## Mn4GeS2 [C2/m, no. 12]
ML-r2SCAN meta-GGA results
largest atom-resolved magnetic moment: 3.9 μ_B

## V12Pd [R-3m]
ML-r2SCAN meta-GGA results
largest atom-resolved magnetic moment: 0.78 μ_B

## Cu3VSe4 [Pm-3m]
ML-r²SCAN+rVV10 results
largest atom-resolved magnetic moment: 1.29 μ_B

## cerium dialuminide [I41/amd, no. 141]
ML-r2SCAN meta-GGA results
largest atom-resolved magnetic moment: 0.94 μ_B

## CrFe2B [Cmcm, no. 63]
ML-r2SCAN meta-GGA results
largest atom-resolved magnetic moment: 2.36 μ_B

## Ru3Ga [P4/mmm, no. 123]
ML-r2SCAN meta-GGA results
largest atom-resolved magnetic moment: 0.51 μ_B

## CeCdTe3 [Pnma, no. 62]
ML-r2SCAN meta-GGA results
largest atom-resolved magnetic moment: 1.10 μ_B

## MnVZnCu3BiSb2 [P3m1, no. 156]
ML-r²SCAN+rVV10 results
largest atom-resolved magnetic moment: 4.0 μ_B

## CsNi5CoO8 [Immm, no. 71]
ML-r²SCAN+U results
largest atom-resolved magnetic moment: 1.73 μ_B

## Ni6Mo2Sb2O17 [R32, no. 155]
ML-r²SCANh results
largest atom-resolved magnetic moment: 1.66 μ_B

## RuPt2Te4 [C2/m, no. 12]
ML-r²SCAN+rVV10 results
largest atom-resolved magnetic moment: 0.51 μ_B

## Hf2Ir [P4/mmm]
ML-r2SCAN meta-GGA results
largest atom-resolved magnetic moment: 0.200 μ_B

## Sc2V3O6 [Fddd, no. 70]
ML-r²SCAN+U results
largest atom-resolved magnetic moment: 2.23 μ_B

## Cu3ZnTe4 [P-43m, no. 215]
ML-r²SCAN+rVV10 results
largest atom-resolved magnetic moment: 0.134 μ_B

## SrFeSi3O9 [Cc, no. 9]
ML-r²SCAN+U results
largest atom-resolved magnetic moment: 3.67 μ_B

## Ca3Ti2Ni3TeO13 [P-1, no. 2]
ML-r²SCAN+U+rVV10 results
largest atom-resolved magnetic moment: 1.66 μ_B